Estimated by a model fitted to DFT

1. ErMg(110) (Pm-3m)/CoSi(100) (P2_13) interface: surrogate r²SCAN+rVV10 work of separation W_sep 3.3 J m-2
2. Cu2SnS3(010) (Cc)/BaF2(110) (Fm-3m) interface: surrogate r²SCAN+rVV10 work of separation W_sep 0.6 J m-2
3. P4/mmm CuAu(110) on Pm-3m YB6(110): surrogate r²SCAN+rVV10 work of separation W_sep 2.4 J m-2
4. RuO2(110) (P4_2/mnm)/Ta(110) (Im-3m) interface: surrogate r²SCAN+rVV10 work of separation W_sep 5 J m-2
5. ThN(110) (Fm-3m)/Bi4Si3O12(110) (I-43d) interface: surrogate r²SCAN+rVV10 (remark: this method failed a lab check: work of separation) work of separation W_sep 3.4 J m-2
6. I4/mcm Hf2Si(211) on Cmcm CrB(111): surrogate r²SCAN+rVV10 work of separation W_sep 4.2 J m-2
7. P63/mmc Ti2AlC(0001) on Fm-3m Xe(100): surrogate r²SCAN+rVV10 (remark: this method failed a lab check: work of separation) work of separation W_sep 0.2 J m-2
8. Ti6O(0001) (P-31c)/YPd3(111) (Pm-3m) interface: surrogate r²SCAN+rVV10 work of separation W_sep 4.2 J m-2
9. FeB(110) (Pnma)/NaI(100) (Fm-3m) interface: surrogate r²SCAN+rVV10 (remark: this method failed a lab check: work of separation) work of separation W_sep 0.3 J m-2
10. RbTbS2(0001) (R-3m)/CrI3(0001) (R-3) interface: surrogate r²SCAN+rVV10 work of separation W_sep 0.3 J m-2
11. Fm-3m TiC(100) on F-43m TiPtGe(100): surrogate r²SCAN+rVV10 (remark: this method failed a lab check: work of separation) work of separation W_sep 1.7 J m-2
12. YCo5(11-21) (P6/mmm)/Ni3Se2(01-12) (R32) interface: surrogate r²SCAN+rVV10 work of separation W_sep 2 J m-2
13. Ir(110) (Fm-3m)/PrMg(111) (Pm-3m) interface: surrogate r²SCAN+rVV10 work of separation W_sep 4.4 J m-2
14. TlBiS2(10-14) (R-3m)/B6As(10-11) (R-3m) interface: surrogate r²SCAN+rVV10 work of separation W_sep 1.4 J m-2
15. ZnRh2O4(111) (Fd-3m)/RbAlF4(100) (P4/mbm) interface: surrogate r²SCAN+rVV10 work of separation W_sep 1 J m-2
16. IrGe4(0001) (P3_121)/Pa(110) (I4/mmm) interface: surrogate r²SCAN+rVV10 work of separation W_sep 3.4 J m-2
17. P41212 Ti5Si4(101) on Pm-3n V3Si(100): surrogate r²SCAN+rVV10 work of separation W_sep 4.1 J m-2
18. Nb3Al2C(100) (P4_132)/Mo5Ge3(100) (I4/mcm) interface: surrogate r²SCAN+rVV10 work of separation W_sep 3.2 J m-2
19. Bi(01-12) (R-3m)/NaHF2(11-20) (R-3m) interface: surrogate r²SCAN+rVV10 (remark: this method failed a lab check: work of separation) work of separation W_sep 0.2 J m-2
20. Cu(111) (Fm-3m)/MoP(10-11) (P-6m2) interface: surrogate r²SCAN+rVV10 work of separation W_sep 3.3 J m-2
21. P42/mnm Ti2N(111) on Fm-3m Pd(110): surrogate r²SCAN+rVV10 work of separation W_sep 4.9 J m-2
22. ScAs(100) (Fm-3m)/K2MgH4(001) (I4/mmm) interface: surrogate r²SCAN+rVV10 (remark: this method failed a lab check: work of separation) work of separation W_sep 0.6 J m-2
23. Co(100) (Fm-3m)/TbAs(100) (Fm-3m) interface: surrogate r²SCAN+rVV10 work of separation W_sep 2.5 J m-2
24. NbB(010) (Cmcm)/Au(110) (Fm-3m) interface: surrogate r²SCAN+rVV10 work of separation W_sep 3.9 J m-2
25. Fe3Al(100) (Fm-3m)/TaAs(103) (I4_1md) interface: surrogate r²SCAN+rVV10 work of separation W_sep 3.1 J m-2
26. Ce(001)/NiSi(111) stack: surrogate r²SCAN+rVV10 (remark: this method has passed no lab check, and failed one on pairs that react) work of separation W_sep 3.2 J m-2
27. RbCl(100) (Fm-3m)/LaOF(001) (P4/nmm) interface: surrogate r²SCAN+rVV10 work of separation W_sep 0.4 J m-2
28. CdBr2(0001) (P6_3mc)/Bi2Te2Se(0001) (R-3m) interface: surrogate r²SCAN+rVV10 work of separation W_sep 0.2 J m-2
29. R-3m Ti8C5(0001) on Pm-3m TiRu(100): surrogate r²SCAN+rVV10 work of separation W_sep 5.2 J m-2
30. P63/mmc Mg(10-11) on Pm-3m HfRu(110): surrogate r²SCAN+rVV10 work of separation W_sep 2.7 J m-2
31. Ag(110) (Fm-3m)/AcOCl(001) (P4/nmm) interface: surrogate r²SCAN+rVV10 (remark: this method failed a lab check: work of separation) work of separation W_sep 0.5 J m-2
32. AlAsO4(10-12) (P3_121)/CaO(100) (Fm-3m) interface: surrogate r²SCAN+rVV10 work of separation W_sep 1.6 J m-2